Formula & Symmetry & Theory & Interband contribution to ε$_{2}$ at 5 eV \\
\hline
Ca$_{2}$MgCu$_{3}$As$_{4}$ & P$\bar{4}$m2, no. 115 & ML-r2SCAN meta-GGA & 8.24 \\
Rh3CoAl3Si2 & P-62m & ML-r2SCAN meta-GGA & 10.6 \\
Ca$_{4}$Ta$_{6}$Sn$_{2}$Mo$_{3}$Pd$_{7}$ & C2/m, no. 12 & ML-r2SCAN meta-GGA & 8.8 \\
ZrTaNb$_{2}$As$_{2}$C$_{2}$ & P3m1, no. 156 & ML-r2SCAN meta-GGA & 11.3 \\
Ca$_{4}$Y$_{2}$Hf$_{3}$Ir$_{6}$ & P4/mbm, no. 127 & ML-r2SCAN meta-GGA & 9.1 \\
LiIn$_{4}$SnSe$_{8}$ & Immm, no. 71 & ML-r2SCAN+rVV10 & 11.1 \\
Ni$_{3}$Zn$_{2}$Ga$_{9}$ & Immm, no. 71 & ML-r2SCAN meta-GGA & 7.83 \\
Hf$_{5}$Pd$_{9}$As$_{7}$ & Amm2, no. 38 & ML-r2SCAN meta-GGA & 9.2 \\
Zr$_{2}$Ir$_{3}$Cu$_{2}$ & R$\bar{3}$m, no. 166 & ML-r2SCAN meta-GGA & 13.0 \\
CaNiCu$_{2}$V$_{4}$ & P1, no. 1 & ML-r2SCAN meta-GGA & 6.96 \\
BePd2Ge2 & P4/nmm & ML-r2SCAN meta-GGA & 7.90 \\
Mg5Pt4Au & P4/mmm & ML-r2SCAN meta-GGA & 4.49 \\
CeRe2SiC & Cmcm & ML-r2SCAN meta-GGA & 9.7 \\
Sc$_{4}$Sb$_{5}$Si$_{2}$ & P2/m, no. 10 & ML-r2SCAN meta-GGA & 8.9 \\
Pr$_{2}$Cu$_{5}$B$_{4}$ & C2/m, no. 12 & ML-r2SCAN meta-GGA & 7.43 \\
V2NiGe & P4/mmm & ML-r2SCAN meta-GGA & 9.9 \\